Predictions of a model fitted to DFT for known or invented materials.

ML-HSE06 run on Pb5Mo2Ti3O15 [No. 25] finished: electronic dielectric constant = 6.33
ML-HSE06 run on amorphous silicon aluminum strontium oxynitride (Si0.61Al0.34Sr0.05O1.526N0.17) (remark: a learned potential made the glass) finished: estimated band gap E_g including band-tail states = 4.94 eV
ML-r²SCAN+U run on Ba12Ga3AlTe2O24 [No. 65] finished: effective mass of a hole (m*_h) = 3.3 m0
ML-r²SCAN with HSE06 band edges run on ScRh3 in contact with Si(001), with In segregation (remark: this method failed a lab check) finished: n-type SBH = 0.53 eV